| Crystal | Space group | Method | Result |
|---|---|---|---|
| triclinic Ra₄Ag₄Sb₃P | P1, No. 1 | ML-r2SCAN and r2SCAN+rVV10 | electronic permittivity 11.9 |
| rhombohedral Pd₃S₄ | R-3m, No. 166 | ML-vdW-DF-cx | formation energy -0.30 eV/atom |